{"compound": "Fm-3m LiF(100) on P4/nmm AgLaOS(001)", "method": "ML-r2SCAN+rVV10 with HSE06 band edges", "valence offset (film less substrate) [eV]": -5.21}
{"compound": "bismuth calcium telluride Bi2CaTe4", "space_group": "R-3m", "method": "ML-hybrid DFT (HSE06)", "predicted band gap [eV]": 1.20}
{"compound": "1L arsenene contacted by NbC(100)", "method": "ML-r2SCAN+rVV10 with HSE06 band edges", "remark": "this method failed a lab check", "electron barrier [eV]": 0.29}
{"compound": "bismuth scandium sulfide BiScS3", "space_group": "P2_1/m", "system": "lead-for-bismuth substitution (Pb_Bi)", "method": "ML-r2SCAN+rVV10 with HSE06 band edges", "remark": "further charges may be stable", "transition level above valence band (0/-1) [eV]": 0.22}
{"compound": "amorphous Zr96Al4 oxide", "method": "ML-DFT (r2SCAN)", "remark": "a learned potential made the glass", "static dielectric constant": 23.7}
{"compound": "intermetallic BaSr2Al6", "space_group": "P6/mmm", "method": "ML-DFT (r2SCAN)", "plasma frequency [eV]": 3.36}
{"compound": "Be5O3Se2", "space_group": "I-4m2", "method": "ML-r2SCAN+rVV10", "mean lattice thermal conductivity with one isotope of each element at 300 K by the Boltzmann equation in r2SCAN [W/(m K)]": 62}
{"compound": "MgIn2O4", "space_group": "Fd-3m", "method": "ML-DFT (r2SCAN)", "mean linear thermal expansion at 300 K [ppm/K]": 6.1}
{"compound": "Hf2Ti7VN10", "space_group": "Pm", "method": "ML-DFT (r2SCAN)", "plasma frequency [eV]": 3.76}
{"compound": "Rh5HgGa4", "space_group": "P4/mmm", "method": "ML-r2SCAN, from the Fermi surface", "mean plasma frequency [eV]": 4.43}
{"compound": "Ga4 Sb1 Zr2", "space_group": "C2/c", "method": "ML-DFT (r2SCAN)", "plasma frequency [eV]": 3.14}
{"compound": "Cl2 O2", "space_group": "Fdd2", "method": "ML-r2SCAN+rVV10", "hole mass [m_e]": 7.8}